crystal & symmetry & method & estimated band gap [eV] \\
\hline
Sr3Mg2Sc8NbNi8 & R3m & ML-r²SCAN & 0.0 \\